Learned estimates of DFT results for materials that may not exist (not simulated directly):

Task: estimate the ML-r²SCAN result for CeNiPb (space group Pnma).
Answer: energy of formation -0.45 eV per atom